ML estimates for materials that may not exist

ML-r²SCAN run on Ca3Ga2Al4 (P-6m2) finished: resistivity times mean free path along best axis = 18.3 ×10⁻¹⁶ Ω m²
ML-r²SCAN run on MgCo3Si6 (R-3m) finished: resistivity times mean free path along best axis = 11.6 ×10⁻¹⁶ Ω m²
ML-r²SCAN run on MgIrPdB (Amm2) finished: resistivity times mean free path along best axis = 11.4 ×10⁻¹⁶ Ω m²
ML-r²SCAN run on Sr3Au2Co9 (Immm) finished: resistivity times mean free path along best axis = 16.2 ×10⁻¹⁶ Ω m²
ML-r²SCAN run on CaHf2Pt9 (P4/mmm) finished: resistivity times mean free path along best axis = 15.2 ×10⁻¹⁶ Ω m²
ML-r²SCAN+rVV10 run on La2AsTe (R-3m) finished: resistivity times mean free path along best axis = 21.4 ×10⁻¹⁶ Ω m²
ML-r²SCAN run on Rh15Al4Ge (P4/mmm) finished: resistivity times mean free path along best axis = 8.3 ×10⁻¹⁶ Ω m²
ML-r²SCAN run on PaSn12Ir8Pt8Au2 (Pccm) finished: resistivity times mean free path along best axis = 14.6 ×10⁻¹⁶ Ω m²
ML-r²SCAN run on CrCu5Zn6 (Immm) finished: resistivity times mean free path along best axis = 10.5 ×10⁻¹⁶ Ω m²
ML-r²SCAN run on Ba2YGeS5 (Cmc21) finished: resistivity times mean free path along best axis = 39.8 ×10⁻¹⁶ Ω m²
ML-r²SCAN run on U3Hg6Ge2RhAu3 (Pmc21) finished: resistivity times mean free path along best axis = 26.7 ×10⁻¹⁶ Ω m²
ML-r²SCAN run on Sc4Fe2Cu3Ni2BN2 (P21/m) finished: resistivity times mean free path along best axis = 19.8 ×10⁻¹⁶ Ω m²